Properties predicted by machine learning for materials that may not exist (not simulated directly)

With ML-r²SCAN+rVV10 with HSE06 band edges, we obtain for ZnGeAs$_{2}$(110) on a BaSnO$_{3}$(100) substrate a valence offset (film less substrate) of 2.4 eV.
With ML-r²SCAN+rVV10 with HSE06 band edges, we obtain for GaSb(110) on a monoclinic Al$_{2}$O$_{3}$(100) substrate a valence offset (film less substrate) of 3.0 eV.
With ML-r²SCAN+rVV10 with HSE06 band edges, we obtain for Zn$_{2}$PN$_{3}$(100) on a Bi$_{2}$O$_{3}$(10$\bar{1}$) substrate a valence offset (film less substrate) of 0.3 eV.
With ML-r²SCAN+rVV10 with HSE06 band edges, we obtain for rhombohedral MoS$_{2}$(0001) on a Cu$_{2}$O(110) substrate a valence offset (film less substrate) of -0.2 eV.